Every entry in this file is a machine-learned estimate of what the listed functional would return, not a calculated or measured result. Some random noise has been added.

The entry for the In-on-Si substitution at the Cr3Ga (relaxed from COD 1524415)/Si(110) interface (remark: an idealized interface) records the estimated r2SCAN best-site segregation energy (interface minus semiconductor interior) as about -0.86 eV.
The estimated r2SCAN result for the segregation energy of In occupying one Si site at the junction of amorphous Hf0.7Al0.3O1.59N0.18 and SiGe(001) (remark: an idealized interface; a learned potential made the glass) is about -0.2 eV.
Evaluating the bulk-to-interface transfer energy (dopant energy at the best interface site minus that in the semiconductor) for an interface between ZrC and Ge(110) containing substitutional Zn (remark: an idealized interface) with estimated r2SCAN gives -1.15 eV.
System: the ScCo (relaxed from COD 1523971)/Si(110) interface with a single Ni interstitial (remark: an idealized interface); functional: estimated r2SCAN; energy of segregation (dopant at the optimal interface site minus dopant in the semiconductor): -1.0 eV.
For a single Ru interstitial at an interface site in the ZrSi/Ge(001) stack (remark: an idealized interface), the energy of segregation (dopant at the optimal interface site minus dopant in the semiconductor) at the estimated r2SCAN level of theory is about -3.5 eV.
The estimated r2SCAN segregation energy (negative when the best interface site is more stable than a site inside the semiconductor) for an extra W atom between lattice sites located at the Si(111)/PtGe boundary (remark: an idealized interface) is -2.2 eV.
Within the estimated r2SCAN approximation, the solute segregation energy (energy with the dopant at its preferred interface site less that with it in the semiconductor) for interstitial Na at the boundary between Si(001) and a film of amorphous Al0.6Si0.4O1.7 (remark: an idealized interface; a learned potential made the glass) takes the value about -3.47 eV.
With the estimated r2SCAN functional, the solute segregation energy (energy with the dopant at its preferred interface site less that with it in the semiconductor) for interstitial vanadium at the boundary between Si(001) and a film of CoAl (remark: an idealized interface) works out to -1.87 eV.
With the estimated r2SCAN functional, the interface segregation energy (referenced to the dopant inside the semiconductor, negative if the best interface site attracts it) for the Co interstitial at the interface between YH2 and Si(001) (remark: an idealized interface) works out to about -1.55 eV.
The interface segregation energy (referenced to the dopant inside the semiconductor, negative if the best interface site attracts it) obtained with estimated r2SCAN for the Cl interstitial at the buried interface of Cr-covered Si(111) (remark: an idealized interface) is about -2.6 eV.
Property: bulk-to-interface segregation energy; system: an interstitial Na atom at the SiGe(001) face beneath a layer of ZrGe (remark: an idealized interface); estimated r2SCAN value: -2.00 eV.
The entry for a single Bi atom replacing Si at the boundary between Si(110) and a film of YIn3 (remark: an idealized interface) records the estimated r2SCAN interface segregation energy as -1.7 eV.
